formula; space group; theory; remark; result
amorphous Al2O3-Sc2O3 (molar ratio 55:45); -; ML-r2SCAN meta-GGA; a learned potential made the glass; ΔE_f -3.3 eV/atom
CaGeCr4O8; Cm; ML-r2SCAN+U; -; electron band mass 3 m₀